Machine-learning estimates, not calculations

[ML-r2SCAN+rVV10] Im-3m W(100) on top of R-3m BaNiF6(11-20) (remark: this method failed a lab check: work of separation): interface separation energy = 4 J m-2
[ML-r2SCAN+rVV10] I4/mcm Ta5Si3(110) on top of I4/mcm Ta2Ni(110): interface separation energy = 5 J m-2
[ML-r2SCAN+rVV10] Al3Sc(111) on N-ended TaN(0001) (tungsten carbide structure) (remark: this method has passed no lab check, and failed one on pairs that react): work of interfacial separation per unit area = 4.9 J m-2
[ML-r2SCAN+rVV10] Pd(001) deposited on Ti-terminated tetragonal perovskite-type PbTiO3(100) (remark: this method failed a lab check: a work of adhesion's change between two substrates): work of interfacial separation per unit area = 1.4 J m-2
[ML-r2SCAN+rVV10] P2_13 PdGa(111) on top of P4_2/mnm Ti2N(110): interface separation energy = 4.2 J m-2
[ML-r2SCAN+rVV10] Fm-3m YSe(100) on top of P6_3/mmc Mg(10-10): interface separation energy = 0.8 J m-2
[ML-r2SCAN+rVV10] P4/mmm TaRu(101) on top of Pnma Sb2S3(100) (remark: this method failed a lab check: work of separation): interface separation energy = 2.9 J m-2
[ML-r2SCAN+rVV10] P-3m1 ThCu2P2(10-11) on top of P6_3mc MgTe(11-20): interface separation energy = 0.4 J m-2
[ML-r2SCAN+rVV10] Fm-3m Ir(100) on top of Pm-3n Cr3Si(110): interface separation energy = 6.3 J m-2
[ML-r2SCAN+rVV10] Cmcm NbB(111) on top of Im-3m K(110): interface separation energy = 1 J m-2
[ML-r2SCAN+rVV10] F-43m AlSb(111)A on P63/mmc BN(0001): interface separation energy = 0.3 J m-2
[ML-r2SCAN+rVV10] Fm-3m TaN(100) on top of Fm-3m PtIn2(110): interface separation energy = 1.7 J m-2
[ML-r2SCAN+rVV10] Au(111) deposited on TiO2-terminated cubic perovskite-type BaTiO3(001) (remark: this method failed a lab check: a work of adhesion's change between two substrates): work of interfacial separation per unit area = 0.9 J m-2
[ML-r2SCAN+rVV10] Fm-3m Ni(100) on top of Fm-3m Ba2MgWO6(100) (remark: this method failed a lab check: work of separation): interface separation energy = 1.9 J m-2
[ML-r2SCAN+rVV10] Pm-3m Pd3Sn(100) on P63/mmc WSe2(0001) (remark: this method failed a lab check: work of separation): interface separation energy = 1.3 J m-2
[ML-r2SCAN+rVV10] I4_1/amd Sn(101) on top of Im-3m Nb(100): interface separation energy = 3.3 J m-2
[ML-r2SCAN+rVV10] Cmcm ScGe(010) on top of Fd-3m SrPd2(110): interface separation energy = 2.5 J m-2
[ML-r2SCAN+rVV10] P63/mmc Tl(10-11) on Pnnm PtGe2(101): interface separation energy = 1.3 J m-2
[ML-r2SCAN+rVV10] Pm-3m CsHgF3(100) on top of I4/mmm Ca4Sb2O(001): interface separation energy = 2.4 J m-2
[ML-r2SCAN+rVV10] P6_3/mmc Lu(10-10) on top of Pm-3m ZrRh3(110): interface separation energy = 5 J m-2
[ML-r2SCAN+rVV10] La(111) deposited on TaN(110) (rock salt type) (remark: this method has passed no lab check, and failed one on pairs that react): work of interfacial separation per unit area = 3.5 J m-2
[ML-r2SCAN+rVV10] Fm-3m PbSe(111) on top of R-3m Ca2AsI(0001): interface separation energy = 0.3 J m-2
[ML-r2SCAN+rVV10] Pb(001) deposited on B-terminated aluminium diboride-type VB2(0001) (remark: this method has passed no lab check, and failed one on pairs that react): work of interfacial separation per unit area = 1.5 J m-2
[ML-r2SCAN+rVV10] Pnma SrRuO3(010) on top of Pm-3m NdHg(110): interface separation energy = 4.1 J m-2